Estimates, from a fitted model

For each compound: ML-estimated band gap energy [eV]; ML-estimated total thermal conductivity [W m⁻¹ K⁻¹]; ML-estimated highest phonon frequency [cm⁻¹]; ML-estimated α_L [10⁻⁶/K]
Rb3SiSe3: 3.00 0.71 424 29
Ti3In2Te2Cl15: 1.84 0.81 393 23
K₃V₂GdS₁₁ (potassium vanadium gadolinium sulfide): 1.63 1.09 523 24
Mn₀.₉₂Fe₀.₀₈Se (manganese iron selenide): 2.61 2.55 231 9
Rb2RuO3: 0.78 1.72 703 23
Tl2ReCl6: 2.08 0.71 346 28
TlIn₀.₄Tm₀.₆S₂ (thallium indium thulium sulfide): 1.96 0.80 292 14
CaAl₀.₆Sc₀.₄O₂ (calcium aluminum scandium oxide): 3.96 9.7 673 11